formula & symmetry & case & functional & remark & result \\
\hline
Mg3CdTe4 (magnesium cadmium telluride) & P-43m & - & ML-r2SCAN+rVV10 & - & α_V/3 at 300 K 5 ppm/°C \\
amorphous SiO2/HfO2 gate stack with 75% Y–25% Tb oxide dipole layer & - & - & ML-r2SCAN & a learned potential made the glass; this method failed a lab check; the HfO2 is largely crystalline & gate threshold voltage shift -0.40 V \\
Pt2TeSe4 & Fd-3m & - & ML-r2SCAN+rVV10 & - & estimated bandgap energy 0.0 eV \\
Re(0001) on BaO-ended BaSnO3(001) (cubic perovskite structure) & - & - & ML-r2SCAN+rVV10 with HSE06 band edges & - & electron barrier height -0.5 eV \\
Na2Li4Ti3Cl6F12 & P-1 & - & an ML model of a calculation of effective masses (r2SCAN on HSE06's structure, without spin-orbit coupling) & - & average hole effective mass 6 m_e \\
Lu4TaB2AsO14 & P1 & (011) surface & ML-RPBE & - & RPBE adsorption energy of C 4.4 eV \\
Hf3GeIr & Cmcm & - & ML-r2SCAN+rVV10 & - & shear elastic modulus 74 GPa \\
Ti5Sb3S(10-11) surface & P6_3/mcm & - & ML-PBEsol & - & work function φ 3.9 eV \\
KRh2Sb2 (potassium rhodium antimonide) & P4/nmm & (102) slab & ML-r2SCAN+rVV10 & - & work function φ 3.7 eV \\
Sr8Pt5 intermetallic & Amm2 & - & ML-r2SCAN & - & unscreened plasma frequency 2.0 eV \\
Sc3AgGa3 intermetallic & C2/m & neutral silver vacancy, Ag-rich & ML-r2SCAN & - & formation energy E_f 1.2 eV \\
La2Rh5Ir4 & Fmmm & (010) surface & ML-RPBE & - & RPBE adsorption energy of N -0.7 eV \\
Li3CsO2 (lithium cesium oxide) & C2/m & - & ML-r2SCAN+rVV10 & - & m_h 4 m_e \\
melt-quenched amorphous Ti0.53Zr0.26Ba0.21Ox & - & - & ML-r2SCAN with HSE06's shift & a learned potential made the glass; this method failed a lab check & estimated E_g (Tauc) 4.4 eV \\
Ti3Cd6GeO14 & R-3m & - & ML-r2SCAN & without LO-TO splitting & highest-frequency Γ mode without LO–TO splitting 747 cm⁻¹ \\
Fr4Cu3AuTe14Se2 & P1 & - & ML-r2SCAN & - & electronic contribution to the dielectric constant from r2SCAN 10 \\
largely disordered Zr3Ni/ZrO2 & - & - & ML-r2SCAN & a learned potential made the glass & ideal work of separation with unrelaxed surfaces 4.3 J m⁻² \\
SiRuSn4(101) surface & I4/mcm & - & ML-r2SCAN & - & surface formation energy 0.6 J m⁻² \\
IrSi3As3 & Cm & - & ML-r2SCAN, quasi-harmonic to first order & - & α_V/3 at 300 K (r2SCAN) 6 ppm/°C \\
amorphous Bi57Ga29Te14 oxide & - & - & ML-r2SCAN & a learned potential made the glass & ε(0) 21 \\
RbKO & P4/nmm & - & ML-r2SCAN+rVV10 & - & shear elastic modulus 11 GPa \\
CoNiIrPt2 intermetallic & I4mm & (105) slab & an ML model of the study of adsorption in HSE06+D4 (starting from r2SCAN's structures) & - & hydrogen adsorption energy E_ads at the HSE06-D4 level -0.8 eV \\
melt-quenched amorphous Se0.77S0.23 & - & - & ML-r2SCAN & a learned potential made the glass & ε(0) 7.0 \\
Y3ONSe2 & C2/m & platinum-for-yttrium substitution & ML-r2SCAN with HSE06 band edges & further charges may be stable & acceptor level (0/1-) above E_v 1.4 eV \\